ML-HSE06 predicts that Sr5Ca5Mg6Te16 (P2, No. 3) has an electronic polarizability of 85 Å³ per formula unit.